Estimates for ideal, clean interfaces

According to surrogate r2SCAN+rVV10, a film of monoclinic MoO$_2$(010) on RbCl(100) (remark: this method failed a lab check: work of separation) has a work of separation of 0.3 J/m².

According to surrogate r2SCAN+rVV10, a film of RuAl(100) on MgSiAs$_2$(101) (remark: this method failed a lab check: work of separation) has a work of separation of 4.2 J/m².

According to surrogate r2SCAN+rVV10, a film of HoRh(100) on TiSi$_2$(010) (Cmcm) has a work of separation of 4.5 J/m².

According to surrogate r2SCAN+rVV10, Pm-3m TmTl(100) on Fd-3m C(100) (remark: this method failed a lab check: work of separation) has a work of separation of 4.4 J/m².

At the surrogate r2SCAN+rVV10 level, a film of Hf(10$\bar{1}$1) on WSe$_2$(0001) (remark: this method failed a lab check: work of separation) shows a work of separation of 1.6 J/m².

According to surrogate r2SCAN+rVV10, a film of Al(110) on AlNbO$_4$(001) (remark: this method failed a lab check: work of separation) has a work of separation of 0.7 J/m².

At the surrogate r2SCAN+rVV10 level, a film of RuAl(100) on CdSnAs$_2$(110) (remark: this method failed a lab check: work of separation) shows a work of separation of 3.6 J/m².

At the surrogate r2SCAN+rVV10 level, a film of TaO$_2$(101) on AuSn(0001) shows a work of separation of 1.7 J/m².

According to surrogate r2SCAN+rVV10, Fm-3m AgCl(110) on P21/m ZrSe3(001) has a work of separation of 0.6 J/m².

At the surrogate r2SCAN+rVV10 level, a film of β-W(111) on Zr$_5$Te$_6$(10$\bar{1}$0) shows a work of separation of 3.1 J/m².

At the surrogate r2SCAN+rVV10 level, a film of RuB$_2$(001) on SrGa$_4$O$_7$(100) (remark: this method failed a lab check: work of separation) shows a work of separation of 2.5 J/m².

At the surrogate r2SCAN+rVV10 level, I4/mmm Pt2Si(100) on Im-3m Na(100) shows a work of separation of 1.9 J/m².

According to surrogate r2SCAN+rVV10, a film of Ba$_3$MgNb$_2$O$_9$(0001) on NiPS$_3$(001) has a work of separation of 0.6 J/m².

At the surrogate r2SCAN+rVV10 level, a film of Ni$_3$Ge(111) on CuAl$_2$(110) shows a work of separation of 3.8 J/m².

At the surrogate r2SCAN+rVV10 level, a film of Fe$_4$N(100) on CuInS$_2$(110) (remark: this method failed a lab check: work of separation) shows a work of separation of 2.4 J/m².

At the surrogate r2SCAN+rVV10 level, a film of InGaSb$_2$(112) [zincblende (110)] on HoNiSb(110) shows a work of separation of 1.7 J/m².

According to surrogate r2SCAN+rVV10, a film of Th(100) on PbO(100) (remark: this method failed a lab check: work of separation) has a work of separation of 0.9 J/m².

According to surrogate r2SCAN+rVV10, a film of NbB(001) on YSi(111) has a work of separation of 2.8 J/m².

At the surrogate r2SCAN+rVV10 level, a film of CsO(010) on cubic CdS(111)A shows a work of separation of 0.7 J/m².

According to surrogate r2SCAN+rVV10, a film of BaZrO$_3$(100) on CuSbS$_2$(001) has a work of separation of 0.7 J/m².

At the surrogate r2SCAN+rVV10 level, a film of ScVO$_4$(101) on Ge(100) shows a work of separation of 0.6 J/m².

According to surrogate r2SCAN+rVV10, Pm-3m SrMg(110) on Fm-3m CoSi2(110) has a work of separation of 2.4 J/m².

At the surrogate r2SCAN+rVV10 level, a film of Zr$_5$Ge$_3$(10$\bar{1}$0) on tetragonal BaTiO$_3$(110) (remark: this method failed a lab check: work of separation) shows a work of separation of 2.6 J/m².

According to surrogate r2SCAN+rVV10, a film of ScSb(100) on Cr(111) has a work of separation of 2.1 J/m².